Machine-learning estimates, not calculations

Formula	Functional	Remark	Result
Fm-3m ThGe(100) on P63/mmc AuSn(10-11)	surrogate r2SCAN+rVV10	-	work of interfacial separation 1.89 J m⁻²
β-W(100)/orthorhombic Ir₂Si(100)	surrogate r2SCAN+rVV10	-	work of interfacial separation 6 J m⁻²
B2 YAg(111)/hexagonal WB₂(0001)	surrogate r2SCAN+rVV10	-	work of interfacial separation 3.17 J m⁻²
RuAl(110)/MoSi₂(110) interface	surrogate r2SCAN+rVV10	this method has passed no lab check, and failed one on pairs that react	work of separation (WoS) 4.51 J m⁻²
hexagonal Zr₅Si₃(0001)/hexagonal Sc₅Si₃(0001)	surrogate r2SCAN+rVV10	-	work of interfacial separation 3.67 J m⁻²
hexagonal Tm(0001)/orthorhombic Ni₂Ge(101)	surrogate r2SCAN+rVV10	-	work of interfacial separation 3.7 J m⁻²
orthorhombic ZrTe₅(010)/orthorhombic YCuS₂(001)	surrogate r2SCAN+rVV10	this method failed a lab check: work of separation	work of interfacial separation 0.47 J m⁻²
cubic MgPd(110)/tetragonal Ti₅Te₄(100)	surrogate r2SCAN+rVV10	-	work of interfacial separation 0.81 J m⁻²
β-WP₂(111)/fluorite-type NiSi₂(111)	surrogate r2SCAN+rVV10	-	work of interfacial separation 2.14 J m⁻²
tetragonal CoSn₂(101)/orthorhombic Pd₃Te₂(021)	surrogate r2SCAN+rVV10	-	work of interfacial separation 1.92 J m⁻²
C40 NbGe₂(10-11)/trigonal MgI₂(0001)	surrogate r2SCAN+rVV10	this method failed a lab check: work of separation	work of interfacial separation 0.27 J m⁻²
Ce(001) on Mo2N(101) (anti-anatase structure)	surrogate r2SCAN+rVV10	this method has passed no lab check, and failed one on pairs that react	work of separation (WoS) 3.84 J m⁻²